Estimated by a model fitted to DFT

{"compound": "monoclinic HfO2", "system": "nearest-neighbor pair of a missing Hf atom and substitutional Ba on the Hf sublattice", "method": "estimated HSE06", "energy lowering upon pairing, Ba_Hf(-2) + v_Hf(0) → Ba_Hf–v_Hf(-2) [eV]": 2.23}
{"compound": "4H-SiC", "space_group": "P63mc", "system": "nearest-neighbor pair of cadmium at a carbon site and arsenic replacing a silicon atom", "method": "estimated HSE06", "binding energy (positive if they attract) (As_Si(+1) + Cd_C(-2) → As_Si–Cd_C(-1)) [eV]": 1.55}
{"compound": "wurtzite GaN", "system": "vacancy on the N sublattice immediately neighbouring Hf on the Ga sublattice", "method": "estimated HSE06", "binding energy of the pair in charge state 0 [eV]": 1.16}
{"compound": "alpha-Al2O3", "space_group": "R-3c", "system": "first-neighbour pair formed by the Sc_Al substitutional defect and Ti occupying one Al site", "method": "ML-HSE06", "equilibrium binding energy at the valence band's top [eV]": -0.1}